Output of a DFT surrogate for real and hypothetical materials

Crystal	Space group	System	Functional	Remark	Result
CN2Rb2Ta (001)	#139	-	ML-RPBE	-	adsorption energy of O by RPBE 0.65 eV
GaSb–Hg0.4375Zn0.5Mg0.0625Se0.8125Te0.1875 heterointerface, strained to InAs (001)	-	-	ML-HSE06 + SOC	this method failed a lab check	electron barrier from the first layer into the second -0.74 eV
C11H15N3O5	#2	-	ML-HSE06	-	estimated band gap 3.77 eV
Ga3MgPr	#63	-	ML-r2SCAN	-	formation energy -0.54 eV per atom
MoB(110)–Cr(110) interface	-	-	ML-r²SCAN+rVV10	this method failed a lab check	work of separation 4.25 J/m²
Al2O3 with a crystalline Ta3Zn overlayer	-	-	ML-r2SCAN	a learned potential made the glass; this method failed a lab check	effective work function 3.94 eV
Sb7Ga3	C2/m	-	ML-r2SCAN	-	phonon-limited resistivity at 300 K 49 μΩ cm
HfPd3 on GaN(000-1)	-	-	ML-r²SCAN with HSE06 band edges	this method failed a lab check	electron barrier 1.12 eV
monolayer ZrNCl on Ag(110)	-	-	ML-r²SCAN+rVV10 with HSE06 band edges	this method failed a lab check	electron barrier 0.08 eV
Co7Ge6Sc4	#229	-	ML-r2SCAN	-	plasma frequency 1.78 eV
Co2Cu2Ir5Ru2	#123	-	ML-r2SCAN	-	shear modulus 144 GPa
ZnS	Fm-3m	Zn on S's site	ML-r²SCAN with HSE06 band edges	further charges may be stable	transition level above valence band (+1/0) 1.37 eV
Al0.9Y0.1O1.5 on top of ML WSe2	-	-	ML-r²SCAN with hybrid band edges	a learned potential made the glass; this method failed a lab check	electron barrier 1.49 eV
amorphous Si–Al–O–N (34.1 at.% Si, 2.6 at.% Al, 45.6 at.% O and 17.7 at.% N)	-	-	ML-r2SCAN	a learned potential made the glass	static dielectric constant 5.24
Nd3PS3	#161	S(P)	ML-r²SCAN with HSE06 band edges	further charges may be stable; 4f levels left out	transition level above valence band (0/-1) 1.65 eV
yttrium oxide (10-11)	#164	from the bulk band edges	ML-r2SCAN	-	ionization energy 6.15 eV